Estimates from a network trained on simulations for materials that may not exist (not simulated directly):

ML-r2SCAN+rVV10 run on Fm-3m Ar(110) on Pmc21 AlInN2(100) [wurtzite (11-20)] (remark: this method failed a lab check) finished: separation work = 0.16 J m-2
ML-HSE06 hybrid DFT run on C12H8N4O14Pr2 [C2/c], O vacancy (remark: further charges may be stable; 4f levels left out) finished: (+1/0) charge transition level above the VBM = 1.91 eV
ML-r2SCAN+rVV10 with HSE06 band edges run on monoclinic ordered SiSe0.5S1.5 [Cm], point defect P_{S}, in the growth that favours it most (remark: further charges may be stable) finished: defect formation energy at mid-gap = 1.50 eV
ML-r2SCAN with HSE06's shift run on melt-quenched amorphous Y0.54Si0.27Al0.19O1.635 (remark: a learned potential made the glass; this method failed a lab check) finished: estimated Tauc gap energy ET = 5.98 eV
ML-r2SCAN meta-GGA run on PbCuBr6 [C2/c], (011) surface finished: surface energy = 0.07 J m-2
ML-r2SCAN+rVV10 with HSE06 band edges run on Ru (10-11)/WSSe monolayer (S side down) (remark: this method failed a lab check) finished: Schottky barrier to the conduction band = 0.74 eV
ML-r2SCAN+rVV10 run on triclinic Na4In6Ni3Te12S6 [P-1], at 300 K finished: kL (no isotope scattering) = 0.58 W m⁻¹ K⁻¹
ML-r2SCAN with HSE06 band edges run on triclinic ordered PbZr0.75Ti0.25O3 [P1], point defect H_{O}, in the growth that favours it most (remark: further charges may be stable) finished: defect formation energy at mid-gap = 0.75 eV